TaSc₂In in P4/mmm by ML-r2SCAN -> volume 21.2 Å^3/atom
Fe₈CoBi₆P₂O₂₃ in P2₁ by ML-r²SCAN+U -> separation between the lowest conduction band and the next one of the same spin 0.04 eV